LiSnN (F-43m)
functional: ML-DFT (r2SCAN)
remark: without LO-TO splitting
highest Γ-point phonon frequency: 495 cm-1

CuAl2PS2 (I-4m2)
functional: ML-DFT (r2SCAN)
remark: without LO-TO splitting
highest Γ-point phonon frequency: 493 cm-1